Estimated by a model fitted to DFT

At the surrogate r2SCAN level, Ga migration by the interstitial mechanism in SnO2 (space group P42/mnm) (rutile, charge +1) shows an activation energy for migration of 0.66 eV.

According to ML-HSE06, the Si interstitial with charge +4 in ZnS (zinc-blende) has a migration barrier of 2.07 eV.

According to ML-HSE06, In-site Ni with an adjacent In vacancy with charge -2 in In2O3 (bixbyite) has an energy barrier for diffusion (excluding formation) of 2.27 eV.

According to ML-r2SCAN, Li_Ga with a neighbouring V_Ga in charge state -5 in GaP (zinc-blende) has a kinetic barrier to long-range diffusion of 1.82 eV.

According to estimated r2SCAN, Ni_Y bound to a nearest-neighbour Y vacancy in charge state -2 in bixbyite Y2O3 has a migration barrier of 2.51 eV.

At the estimated HSE06 level, S_int(0) in orthorhombic YF3 shows a hopping barrier for long-range diffusion of 0.69 eV.

According to surrogate r2SCAN, diffusing S interstitials [+2] in SnO (tetragonal) has a rate-limiting migration barrier of 1.1 eV.

At the surrogate r2SCAN level, substitutional Hf on the Zn sublattice diffusing with a Zn vacancy in charge state -1 in ZnSe (zinc-blende) shows a hopping barrier for long-range diffusion of 1.65 eV.

According to surrogate r2SCAN, interstitially diffusing Br with charge -1 in bulk 2H-WS2 has a rate-limiting migration barrier of 1.02 eV.

At the ML-estimated r2SCAN level, Ge_int in charge state 0 in InP (zinc-blende) shows a migration enthalpy of 0.82 eV.

At the ML-estimated HSE06 level, the -4 state of Sr on Al moving with a neighbouring V_Al in AlN (wurtzite) shows a migration barrier of 2.88 eV.

According to ML-estimated HSE06, P migration by the interstitial mechanism in Si2N2O (space group Cmc21) (orthorhombic, charge +3) has a diffusion barrier of 1.32 eV.

At the surrogate r2SCAN level, Sn_i(+2) in YOF (rhombohedral) shows a rate-limiting migration barrier of 1.96 eV.

According to ML-estimated r2SCAN, I on N moving with a neighbouring V_N in the +1 charge state in BN (space group P63/mmc) (hexagonal) has a diffusion barrier of 5.87 eV.

At the estimated HSE06 level, Se_i^+2 in CdTe (space group F-43m) (zinc-blende) shows a migration barrier of 0.78 eV.

According to ML-estimated r2SCAN, diffusing Pd interstitials, q = +2 in polar orthorhombic HfO2 has a migration energy of 2.15 eV.

According to ML-estimated r2SCAN, Cu(Si) diffusing via V(Si) with charge +1 in SiC (space group F-43m) (3C) has a migration barrier of 3.79 eV.

At the ML-estimated r2SCAN level, the +2 state of Ag interstitial in Ga2O3 (space group C2/m) (β-phase) shows a migration barrier of 0.3 eV.

According to ML-r2SCAN, Ta on Au moving with a neighbouring V_Au in fcc Au has a migration barrier of 1.02 eV.

According to ML-estimated r2SCAN, migration of interstitial Ta in ZrO2 (space group P42/nmc) (tetragonal, charge +1) has a migration barrier of 1.89 eV.

At the ML-estimated r2SCAN level, vacancy-mediated Zn_Ti (V_Ti partner) in rock-salt TiC shows a hopping barrier for long-range diffusion of 4.91 eV.

According to surrogate r2SCAN, iron migration by the interstitial mechanism in C (space group Fd-3m) (diamond-cubic, charge 0) has a migration barrier of 1.88 eV.

According to ML-r2SCAN, C_Co bound to a nearest-neighbour Co vacancy in Co (space group P63/mmc) (hcp) has an activation energy for migration of 0.81 eV.

At the surrogate HSE06 level, the +2 state of diffusing Te interstitials in GeO2 (space group P3121) (α-quartz) shows a rate-limiting migration barrier of 0.95 eV.